Approximate values from a learned model for real and hypothetical materials.

At the ML-r²SCAN+U level, NaCrV4O12 in P-1 (remark: without LO-TO splitting) shows a maximum zone-center phonon frequency (no LO-TO splitting) of 1014 cm-1.
According to ML-r²SCAN+rVV10, RaAgAuGeSe4 in C2 (remark: without LO-TO splitting) has a maximum zone-center phonon frequency (no LO-TO splitting) of 283 cm-1.
According to ML-DFT (r2SCAN), TiSn3 in Pmmn (remark: without LO-TO splitting) has a maximum zone-center phonon frequency (no LO-TO splitting) of 223 cm-1.
At the ML-r²SCAN+rVV10 level, BaAg2SnSe2S2 in C2 (remark: without LO-TO splitting) shows a maximum zone-center phonon frequency (no LO-TO splitting) of 342 cm-1.
According to ML-DFT (r2SCAN), Sr2Ca3SF8 in P2_1/m (remark: without LO-TO splitting) has a maximum zone-center phonon frequency (no LO-TO splitting) of 428 cm-1.
At the ML-r²SCAN+rVV10 level, CsNa2Ca2CdBiSb2 in Cmc21 (remark: without LO-TO splitting) shows a maximum zone-center phonon frequency (no LO-TO splitting) of 215 cm-1.
At the ML-r²SCANh level, ZnP2 in Pna2_1 (remark: without LO-TO splitting) shows a maximum zone-center phonon frequency (no LO-TO splitting) of 487 cm-1.
At the ML-DFT (r2SCAN) level, Fr2Rb3IO6 in P321 (remark: without LO-TO splitting) shows a maximum zone-center phonon frequency (no LO-TO splitting) of 640 cm-1.
At the ML-DFT (r2SCAN) level, KLaGeB2Rh in P2_1/m (remark: without LO-TO splitting) shows a maximum zone-center phonon frequency (no LO-TO splitting) of 935 cm-1.
According to ML-DFT (r2SCAN), ordered In1.5Ga0.5O3 in Pnma (remark: without LO-TO splitting) has a maximum zone-center phonon frequency (no LO-TO splitting) of 680 cm-1.
According to ML-DFT (r2SCAN), CaGeSeO6 in P312 (remark: without LO-TO splitting) has a maximum zone-center phonon frequency (no LO-TO splitting) of 730 cm-1.
At the ML-DFT (r2SCAN) level, TiSi15C16 in P3m1 (remark: without LO-TO splitting) shows a maximum zone-center phonon frequency (no LO-TO splitting) of 956 cm-1.